Estimated by a model fitted to DFT

surrogate r2SCAN+rVV10 predicts that rhombohedral TlSbTe2(01-12) grown on cubic GaAs(111)A has a separation work of 0.73 J m-2.